# A fitted model's guesses for materials that may not exist (not first-principles results)

According to ML-r²SCAN, Sr3BeSe4 in R3m has a polaron-renormalized hole effective mass of 1.5 m0.
According to ML-r²SCAN, PtRh5In2 in I4/mmm has a C11 of 308 GPa.